{"formula": "tetragonal Mg2AuGa3Al4", "sg": "P-4m2", "xc": "ML-r2SCAN meta-GGA", "interband ε2 (2 eV)": 39}
{"formula": "orthorhombic La3AsN", "sg": "Cmcm", "xc": "ML-r2SCAN meta-GGA", "interband ε2 (2 eV)": 8}
{"formula": "BaAu11Zn", "sg": "C2/m", "xc": "ML-r2SCAN meta-GGA", "interband ε2 (2 eV)": 11}
{"formula": "trigonal Sr14Ga44Cu3Rh7Au3", "sg": "P-3m1", "xc": "ML-r2SCAN meta-GGA", "interband ε2 (2 eV)": 23}
{"formula": "hexagonal ZrMg2Al3", "sg": "P6/mmm", "xc": "ML-r2SCAN meta-GGA", "interband ε2 (2 eV)": 27}
{"formula": "tetragonal Y3Pd2Ga", "sg": "P4/mmm", "xc": "ML-r2SCAN meta-GGA", "interband ε2 (2 eV)": 13}
{"formula": "monoclinic Co3Rh2Pd", "sg": "C2/m", "xc": "ML-r2SCAN meta-GGA", "interband ε2 (2 eV)": 27}
{"formula": "orthorhombic Sr4PdAu3", "sg": "Pmm2", "xc": "ML-r2SCAN meta-GGA", "interband ε2 (2 eV)": 10}